{"formula": "OsNSe", "sg": "P21/c", "case": "V_{Se}", "xc": "ML-DD-RSH-CAM", "remark": "further charges may be stable", "ε(+/0) − Ev [eV]": 0.38}
{"formula": "CuInO2 (copper indium oxide)", "sg": "P63/mmc", "case": "F_{O}", "xc": "ML-HSE06 hybrid DFT", "remark": "further charges may be stable", "ε(+/0) − Ev [eV]": 1.58}
{"formula": "MgHg3Te4 (magnesium mercury telluride)", "sg": "P-43m", "case": "I_{Te}", "xc": "ML-HSE06 hybrid DFT", "remark": "further charges may be stable", "ε(+/0) − Ev [eV]": 0.74}
{"formula": "TlPt2Se3 (thallium platinum selenide)", "sg": "P-3m1", "case": "V_{Tl}", "xc": "ML-HSE06 hybrid DFT", "remark": "further charges may be stable", "ε(+/0) − Ev [eV]": 0.01}
{"formula": "double perovskite Sr2ZnMoO6", "sg": "I4/m", "case": "C_{O}", "xc": "ML-HSE06 hybrid DFT", "remark": "further charges may be stable", "ε(+/0) − Ev [eV]": 2.93}
{"formula": "Ca4Mo3WO16", "sg": "C2/m", "case": "interstitial W", "xc": "ML-r²SCAN with HSE06 band edges", "remark": "further charges may be stable", "ε(+/0) − Ev [eV]": 4.01}
{"formula": "spinel ZnSc2O4", "case": "Dy_{Sc}", "xc": "ML-r²SCAN with HSE06 band edges", "remark": "further charges may be stable; 4f levels left out", "ε(+/0) − Ev [eV]": 0.46}
{"formula": "AlWO4", "sg": "C2/m", "case": "N on O's site", "xc": "ML-r²SCAN with HSE06 band edges", "remark": "further charges may be stable", "ε(+/0) − Ev [eV]": 0.96}
{"formula": "CdGeP2", "sg": "I-42d", "case": "P vacancy", "xc": "ML-HSE06 hybrid DFT", "remark": "further charges may be stable", "ε(+/0) − Ev [eV]": 0.49}
{"formula": "Ba2TiSi2O8", "sg": "P4bm", "case": "Ho_{Ba}", "xc": "ML-DD-RSH-CAM", "remark": "further charges may be stable; 4f levels left out", "ε(+/0) − Ev [eV]": 5.74}
{"formula": "HgZnS2 (mercury zinc sulfide)", "sg": "P-4m2", "case": "Sr_{Hg}", "xc": "ML-HSE06 hybrid DFT", "remark": "further charges may be stable", "ε(+/0) − Ev [eV]": 0.02}
{"formula": "SrHf(BO3)2", "sg": "R-3c", "case": "Hf_{Sr}", "xc": "ML-DD-RSH-CAM", "remark": "further charges may be stable", "ε(+/0) − Ev [eV]": 6.76}
{"formula": "MgCd2ZnTe4 (magnesium cadmium zinc telluride)", "sg": "I-4", "case": "Al_{Mg}", "xc": "ML-r²SCAN+rVV10 with HSE06 band edges", "remark": "further charges may be stable", "ε(+/0) − Ev [eV]": 2.13}
{"formula": "MgCd3Se4 (magnesium cadmium selenide)", "sg": "P-43m", "case": "Se_{Cd}", "xc": "ML-HSE06 hybrid DFT", "remark": "further charges may be stable", "ε(+/0) − Ev [eV]": 0.63}
{"formula": "Mg3Bi2 (magnesium bismuthide)", "sg": "R-3", "case": "Mg_{i}", "xc": "ML-r²SCAN with HSE06 band edges", "remark": "further charges may be stable", "ε(+/0) − Ev [eV]": 0.51}
{"formula": "LiNbO2 (lithium niobite)", "sg": "P63/mmc", "case": "H_{i}", "xc": "ML-HSE06 hybrid DFT", "remark": "further charges may be stable", "ε(+/0) − Ev [eV]": 1.71}